Machine-learning estimates, not calculations

estimated r²SCAN+rVV10 gives a SrTiO3(100)/MgIn2S4(100) stack a separation work of 0.6 J m-2.
estimated r²SCAN+rVV10 gives I4/mmm HfH2(101) on Fm-3m LiF(100) (remark: this method failed a lab check: work of separation) a separation work of 0.5 J m-2.
estimated r²SCAN+rVV10 gives a Ti5Al2C3(0001)/SrZn2P2(0001) stack (remark: this method failed a lab check: work of separation) a separation work of 2.8 J m-2.
estimated r²SCAN+rVV10 predicts that Pm-3m NdZn(100) on P-4m2 AlGaAs2(100) [zincblende (110)] (remark: this method failed a lab check: work of separation) has a separation work of 2 J m-2.
estimated r²SCAN+rVV10 gives Pd(111) on Mo2N(001) (anti-anatase structure) (remark: this method has passed no lab check, and failed one on pairs that react) an ideal work of separation (W_sep) of 3.8 J m-2.
estimated r²SCAN+rVV10 predicts that Cmcm Nb2B3(010) on I4/mcm Hf2Si(001) has a separation work of 4.7 J m-2.
estimated r²SCAN+rVV10 predicts that I4/mcm Hf2Si(001) on P42/mnm MgSb2O6(001) (remark: this method failed a lab check: work of separation) has a separation work of 6.1 J m-2.
estimated r²SCAN+rVV10 gives a TaN(10-11) [P-6m2]/AgGaS2(101) stack (remark: this method failed a lab check: work of separation) a separation work of 2.8 J m-2.
estimated r²SCAN+rVV10 gives a RbNdSe2(10-14)/HgCdTe2(112) [zincblende (110)] stack a separation work of 0.4 J m-2.
estimated r²SCAN+rVV10 gives a Cr3C(011)/cubic ZnS(100) stack (remark: this method failed a lab check: work of separation) a separation work of 2.3 J m-2.
estimated r²SCAN+rVV10 gives R-3m NaYS2(0001) on P-3m1 Pd3P2S8(0001) a separation work of 0.3 J m-2.
estimated r²SCAN+rVV10 gives a ScPt(110)/Pb2O3(100) stack (remark: this method failed a lab check: work of separation) a separation work of 2.7 J m-2.